# Properties predicted by machine learning

ML-DFT (r2SCAN) run on K3AuSi4 (Pnma), (010) surface, from the bulk band edges finished: ionization potential = 2.36 eV
ML-DFT (r2SCAN) run on BiO₄Ru (P2/c) finished: estimated band gap = 0.60 eV
ML-r2SCAN with HSE06 band edges run on BaSnSi3O9 (P-6c2), Al on Sn's site, in the growth that favours it most (remark: further charges may be stable) finished: formation energy with Fermi level in mid gap = 0.30 eV
ML-DFT (r2SCAN) run on melt-quenched amorphous Ge-Ta-O (cation ratio Ge:Ta = 57:43) (remark: a learned potential made the glass) finished: static dielectric constant = 10.5
ML-DFT (r2SCAN) run on C₁₆H₁₇NO₄S₂ (P1̄) (remark: without LO-TO splitting) finished: highest zone-center phonon = 3215 cm-1
an ML model of a learned potential run on amorphous Sr40Si37Ta23 oxide finished: density = 4.66 g/cm³
ML-DFT (r2SCAN) run on Ti3Ir on CdZnTe2(001) finished: interface energy = 0.35 J/m²
ML-hybrid DFT (HSE06) run on As₂Ba₂Cd (Pmmn), point defect C(As) (remark: further charges may be stable) finished: transition level above valence band (0/-1) = 0.48 eV